Output of a DFT surrogate for materials that may not exist

With ML-r2SCAN+rVV10, we obtain for V2NiBi [P21/m] a predicted energy band gap of 0.00 eV. Calculations on tetragonal In2ZnPd3 [P4/mmm, no. 123] with ML-r²SCAN yield a predicted energy band gap of 0.00 eV. With ML-r²SCAN, we obtain for hexagonal In3Np5Se [P6_3/mcm, no. 193] a predicted energy band gap of 0.00 eV. With ML-rev-vdW-DF2, we obtain for tetragonal Al2SSe2 [I4_1md, no. 109] a predicted energy band gap of 2.58 eV.